All results below come from a machine-learned surrogate that estimates what the named method would give; none is a calculation or measurement. Some random noise has been added.

Next is the antimony-manganese pair (SbO–MnZn) in wurtzite ZnO, where ML-predicted HSE06 puts the E_bind for neutral pair from neutral constituents (> 0 is attractive) at 1.9 eV.
Turning to substitutional indium next to substitutional tellurium (In(C)–Te(C)) in C (Fd3̄m), the ML-predicted HSE06 complex binding energy (neutral pair from neutral constituents, positive = bound) amounts to 2.1 eV.
With exchange and correlation described by ML-predicted r²SCAN, the best-site segregation energy (interface minus semiconductor interior) for aluminum substituting for Si in the interfacial region of Hf₂Au (relaxed from COD 1510176)/Si(110) (remark: an idealized interface) is -1.1 eV.
The entry for Y on Ge's site next to Zn on Si's site in zinc-blende SiGe (F-43m, an ordered alloy) records the ML-predicted HSE06 pairing energy (neutral pair from neutral constituents, > 0 is attractive) as about 1.7 eV.
Based on ML-predicted HSE06, the binding energy (positive if they attract) (between neutral defects) for interstitial zinc paired with a lanthanum-site vacancy in hexagonal lanthana is estimated at 6.8 eV.
We report the ML-predicted r²SCAN segregation energy per atom (most stable interface position minus a position inside the semiconductor) for an extra fluorine atom between lattice sites at the interface of a-Al₂Ti₂O₇ on Si(001) (remark: an idealized interface; a learned potential made the glass) as -1.7 eV.
Using ML-predicted HSE06, we find that the binding energy (isolated defects minus complex) for neutral defects for W incorporated on the Al sublattice next to the Zr interstitial in rhombohedral LaAlO3 is 1.94 eV.
Applied to a film of Hf(0001) on HfO₂(111) (baddeleyite type) with chlorine at 0.72 monolayer coverage at the interface (remark: this method failed a lab check: a work of adhesion's change between two substrates), ML-predicted r2SCAN+rVV10 gives the relaxed film-substrate work of separation as 0.50 J m-2.
Within ML-predicted HSE06, the binding energy (neutral defects, > 0 is attractive) for a molybdenum atom occupying an aluminum lattice site next to a zirconium atom occupying an aluminum lattice site in zincblende aluminium arsenide (F-43m, #216) comes to 0.8 eV.
Applied to the complex formed by a zirconium interstitial and a nitrogen interstitial in MgO, ML-predicted HSE06 gives the Eb (positive if bound) for neutral pair from neutral constituents as 7.3 eV.
If ML-predicted r²SCAN is used for the Pt(111)/rhombohedral oxyfluoride-type YOF(0001) stack with an amount of boron equivalent to 0.85 ML between the layers (remark: not checked against measurements), the resulting work of separation (relaxed, with the impurity staying on whichever surface gives the lower energy) is 0.2 J m-2.
The ML-predicted r²SCAN dopant segregation energy (best interface site relative to the semiconductor interior, negative if the interface is preferred) for arsenic occupying one Si site where Fe₃Si (D03) meets Si(111) (remark: an idealized interface) is -0.5 eV.
